Surrogate-model predictions

[ML-HSE06] zinc-blende GaAs, Te on As's site next to interstitial Cr: binding energy with the Fermi level at the valence band's top = -0.41 eV
[surrogate HSE06] wurtzite GaN (P63mc), Hf on Ga's site next to interstitial O: association energy for Hf_Ga(+1) + O_i(0) → Hf_Ga–O_i(+1) = 0.6 eV
[ML-HSE06] bulk 2H-WS2, Be atom at an interstitial site next to a Fe interstitial: complex binding energy for total charge 0 = 0.49 eV
[ML-estimated HSE06] zinc-blende ZnTe, C at a Te site next to Ti on the Zn site: binding energy (positive if they attract) (between neutral defects) = 2.21 eV
[estimated HSE06] HfO2 (Pca21), W on the Hf site paired with Y in place of one Hf atom (remark: shallow levels aren't counted): transition level below conduction band (-4/-5) = 0.56 eV
[ML-estimated HSE06] wurtzite ZnO (P63mc), Al_Zn-Ta_Zn complex: complex binding energy, Al_Zn(+1) + Ta_Zn(+1) → Al_Zn–Ta_Zn(+2) = -0.5 eV
[ML-predicted HSE06] germanium, extra, interstitial O atom beside a Te_Ge substitution: binding energy in the neutral charge state = 0.11 eV
[ML-estimated HSE06] rutile SnO2, Sc on Sn's site next to Se on O's site (remark: shallow levels aren't counted): +1/0 transition level relative to the CBM (downward) = 1.2 eV
[ML-HSE06] zircon-type ZrSiO4, Al on Si's site next to Hf on Zr's site (remark: shallow levels aren't counted): distance of the +1/0 level below the conduction band = 6.26 eV
[estimated HSE06] alpha-quartz SiO2, first-neighbour pair formed by an empty Si lattice site and B on the Si sublattice: binding energy (Fermi level at the conduction band's bottom) = -2.08 eV
[surrogate HSE06] β-Ga2O3, As on O's site next to interstitial K: charge-conserving binding energy for As_O(0) + K_i(+1) → As_O–K_i(+1) = 0.15 eV
[ML-estimated HSE06] MgO (Fm-3m), 1NN complex of Ca occupying one Mg site with the Be_i defect (remark: shallow levels aren't counted): transition level for +2/0 relative to the VBM = 5.27 eV